Values estimated by a neural network for materials that may not exist (not first-principles results).

We ran ML-r2SCAN with HSE06 band edges on PtSn2 on c-BN(001) (remark: this method failed a lab check) and found that its Schottky barrier height for electrons is 3.17 eV.
We ran ML-r2SCAN+rVV10 with HSE06 band edges on a film of CoAl(110) on SiO2(0001) (quartz type) and found that its Schottky barrier height for electrons is 2.91 eV.
We ran ML-r2SCAN on the (1 1 -2) facet of SrCu3Sn2 (C2/m) and found that its adsorption energy E_ads of H at the r2SCAN level is -0.26 eV.
When Cs3NaTe2 (Ibam) is calculated with ML-r2SCAN+rVV10, the estimated bandgap energy is 2.28 eV.
When CaGe2O5 (P-1) is calculated with ML-r2SCAN (remark: without LO-TO splitting), the highest-frequency Γ mode without LO–TO splitting is 871 cm-1.
We ran ML-r2SCAN on K2(HF)4(HF2)F (P21/c) and found that its CBM effective mass is 0.60 m_e.
When NdAgS2 (R-3) is calculated with ML-HSE06, the high-frequency relative permittivity is 6.43.
When a dilute S solute in Zr (P63/mmc) is calculated with ML-r2SCAN, the heat of solution with respect to the pure elemental solute is -1.31 eV.
We ran ML-r2SCAN with HSE06 band edges on the point defect Te_Sb in TiCoSb (F-43m) (remark: further charges may be stable) and found that its (+1/0) defect level above the top of the valence band is 1.43 eV.
We ran ML-r2SCAN+rVV10 with HSE06 band edges on orthorhombic V2C(010) deposited on cubic BAs(100) (remark: this method failed a lab check) and found that its Schottky barrier height for electrons is 1.33 eV.
We ran ML-r2SCAN, quasi-harmonic to first order on Cu13Pb2Sn3 (I-4m2) and found that its mean linear thermal expansion coefficient at room temperature from r2SCAN is 20.0 ppm/°C.
When CsSr2NpSiS6 (P21) is calculated with ML-r2SCAN+rVV10, the modulus of rigidity is 19.0 GPa.
We ran ML-r2SCAN on GdRuO3 perovskite and found that its hole effective mass mh* is 2.91 m_e.
When a film of Bi(0001) on Zr-terminated orthorhombic perovskite-type SrZrO3(101) is calculated with ML-r2SCAN+rVV10 (remark: this method failed a lab check), the interfacial cleavage energy is 0.43 J m-2.
When the (210) surface of GaCr3S6 (I41/amd) (from the bulk band edges) is calculated with ML-HSE06, the valence band maximum below the vacuum level is 6.47 eV.
We ran ML-r2SCAN+rVV10 on amorphous potassium-arsenic-selenium (18 at.% K, 11 at.% As and 71 at.% Se) (remark: a learned potential made the glass) and found that its mass density is 4.23 g/cm³.
We ran ML-r2SCAN on TiZn3Ag6Pt2 (P4/mmm) and found that its intraband plasma frequency is 4.33 eV.
When CaB2C6 (P6/mmm) is calculated with ML-r2SCAN, the bulk modulus B0 is 143 GPa.
We ran ML-r2SCAN on amorphous Fe57B33Hf10 (remark: a learned potential made the glass; the modulus is about 15% above a fully relaxed glass's) and found that its Young's modulus is 194 GPa.
We ran ML-r2SCAN on the (0 1 1) facet of K2UW2O10 (Pnma) (from the bulk band edges) and found that its valence band maximum below the vacuum level is 7.06 eV.
When Mo solute in Ti at 650 K is calculated with ML-r2SCAN, the free energy of grain boundary segregation is -0.41 eV.
When Cs2CuF5 (P4/mmm) is calculated with ML-r2SCAN+U, the formation enthalpy is -2.43 eV/atom.
We ran ML-r2SCAN+rVV10 on R-3c Ga2O3(0001) on I4/mmm Bi2O2Se(101), fit 3 (remark: this method failed a lab check) and found that its work of separation (WoS) is 1.10 J m-2.
We ran ML-r2SCAN+U on CsPO3 (Cmce) (at 300 K) and found that its isotopically pure lattice thermal conductivity is 0.98 W/m-K.